compound; space group; theory; formation energy per atom [eV/atom]
Sr3Ca2LuInSn5O18; No. 11; ML-HSE; -2.3